AgBrF6 (space group R-3) by ML-r2SCAN shifted to the HSE06 gap + spin-orbit coupling -> optical constant n at 589 nm 2.35